Neural-network predictions for real and hypothetical materials (not simulated directly).

With ML-r2SCAN+rVV10, we obtain for HfHKN4O (P2_1/c) a bandgap pressure coefficient αP of -9 meV/GPa.
Calculations on Mg2Ge2AsP3 (C2) with ML-r2SCAN+rVV10 yield a bandgap pressure coefficient αP of 15 meV/GPa.